crystal; space group; system; method; remark; result
MgCo₆P₄(101̄1) slab; P6̄m2, No. 187; -; ML-r2SCAN meta-GGA; -; WF 4.15 eV
Y₂CaPtO₆; P2₁/c, No. 14; -; ML-r2SCAN meta-GGA; -; hole eff. mass 2.39 m0
In4Te3S; P63mc; -; ML-DD-RSH-CAM with spin-orbit coupling; -; estimated VBM–CBM gap 0.97 eV
Rb₂Sn₂Te₃(0 1 0) slab; P2₁/c, No. 14; -; ML-r2SCAN+rVV10; -; E_surf 0.24 J/m²
amorphous As19Ge7S56Se18; -; -; ML-HSE06 hybrid DFT; a learned potential made the glass; estimated energy gap excluding band tails 2.71 eV
Fd-3m ZnFe2O4(110) on Pnma Sr3GeO(100); -; -; ML-r2SCAN+rVV10 with HSE06 band edges; -; valence band lineup (ZnFe₂O₄ measured from Sr₃GeO) -2.15 eV
Cd4BeTe5; I-4; interstitial Te, in the growth that favours it most; ML-r2SCAN with HSE06 band edges; further charges may be stable; E_form (E_F at midgap) 1.92 eV
H₄Si₃O₄; P2₁/c, No. 14; germanium-on-oxygen substitution; ML-HSE06 hybrid DFT; further charges may be stable; (0/1+) level relative to the valence band maximum 2.28 eV